Predictions of a model fitted to DFT for known or invented materials

Within ML-r2SCAN+D3, melt-quenched amorphous Te₉₁Si₉ (remark: a learned potential made the glass) is found to have a formation energy of 0.1 eV/atom. melt-quenched amorphous Al₂O₃-TiO₂-GeO₂ (molar ratio 51.5:34.8:13.6) was studied in ML-DFT-r2SCAN (remark: a learned potential made the glass), where its formation energy equals -3.0 eV/atom. Within ML-DFT-r2SCAN, melt-quenched amorphous SiO₂-Y₂O₃-La₂O₃ (molar ratio 65.8:20.1:14.1) (remark: a learned potential made the glass) is found to have a formation energy of -3.4 eV/atom. melt-quenched amorphous Si₀.₅₅Ti₀.₄₅O₁.₆₆N₀.₂₃ was studied in ML-DFT-r2SCAN (remark: a learned potential made the glass), where its formation energy equals -2.7 eV/atom.